cubic FeCo(110) on orthorhombic Cu2HgSiS4(010) by ML-r2SCAN+rVV10 with HSE06 band edges (remark: this method failed a lab check) -> electron barrier 0.6 eV
trigonal BaLuHO2 (space group P3221), hydrogen antisite on the barium site by ML-r2SCAN with HSE06 band edges (remark: further charges may be stable) -> transition level above valence band (+1/0) 1.6 eV
CaU3PdN6 (space group P42/mmc) by ML-DFT-PBEsol -> estimated band gap 0.0 eV
amorphous SnAgTe (atomic ratio Sn:Ag:Te = 26:18:56) by ML-r2SCAN+rVV10 (remark: a learned potential made the glass) -> formation energy 0.0 eV/atom
Si5O4Se6 (space group C2221) by ML-DFT-r2SCAN -> estimated band gap 3.1 eV
tetragonal HfMoNb4Al2 (112) surface (space group P4/mmm) by ML-DFT-r2SCAN -> work function 4.4 eV
tetragonal LaGaAs2 (112) surface (space group I-42d) by ML-DFT-r2SCAN -> surface energy 0.6 J/m2
monoclinic cadmium diphosphate (Cd2P2O7) (space group C2/m), neutral oxygen vacancy, O-rich limit by ML-DFT-r2SCAN -> formation energy 4.3 eV
triclinic NbTi2O6 (space group P1), calculated at 300 K by ML-r2SCAN+U -> isotopically pure lattice thermal conductivity 6 W/(m K)
monolayer ZrS2 on Rh(111) by ML-r2SCAN+rVV10 with HSE06 band edges (remark: this method failed a lab check) -> electron barrier 0.6 eV
Dy2Mn3Si5 (space group P4/mnc) by ML-DFT-r2SCAN -> shear modulus 91 GPa
rhombohedral BaHgO2 (space group R-3m) by ML-r2SCANh -> estimated band gap 3.8 eV
VB2/CdZnTe2(001) by ML-r2SCAN with HSE06 band edges (remark: this method failed a lab check) -> electron barrier 0.7 eV
cubic Na(100)/ThB2(11-20) [P6/mmm], lattice match 3 by ML-r2SCAN+rVV10 (remark: this method failed a lab check) -> work of separation 1.0 J/m²
GaP/InAlSb (In content 12.5%) interface, strained to InAs (110) by ML-HSE06 with spin–orbit coupling (remark: this method failed a lab check) -> electron barrier from the first layer into the second 1.1 eV
crystalline V3Zr on amorphous HfO2 with 7 O/nm² between them by ML-DFT-r2SCAN (remark: a learned potential made the glass; this method failed a lab check) -> effective work function 3.6 eV
tetragonal ZrRe4Ge2 (space group P42/mnm), vacancy-mediated rhenium self-diffusion, path: the easiest by ML-r2SCAN on a learned potential's paths -> migration barrier 2.4 eV
hexagonal BaMg3AgIn (space group P-6m2) by ML-DFT-r2SCAN -> bulk modulus 37 GPa
orthorhombic Zr2Ga3 (space group Fdd2), neutral gallium vacancy, Ga-rich limit by ML-DFT-r2SCAN -> formation energy 2.2 eV
monoclinic Na3BN2 (space group P21/c), nitrogen antisite on the boron site, at the defect's most favorable μ limit by ML-r2SCAN with HSE06 band edges (remark: further charges may be stable) -> formation energy with Fermi level in mid gap 1.4 eV
HfRh/β-Ga2O3(100) by ML-r2SCAN with HSE06 band edges (remark: this method failed a lab check) -> electron barrier 0.1 eV
tetragonal Sr2NiZn7 (101) surface (space group P-4m2) by ML-DFT-r2SCAN -> surface energy 0.9 J/m2
Ti3WCd4Bi4 (space group Pmmn) by ML-DFT-r2SCAN -> bulk modulus 68 GPa
tetragonal BaSr3H4F12 (space group P-42m) by ML-r2SCAN+rVV10 -> bulk modulus 55 GPa